KTa0.5Nb0.5O3/KTa0.25Sb0.75O3 heterojunction on a (001) PrScO3 substrate by an ML model of a dielectric-dependent hybrid+SOC (remark: this method failed a lab check) => ΔEc (KTa0.25Sb0.75O3 relative to KTa0.5Nb0.5O3) -0.77 eV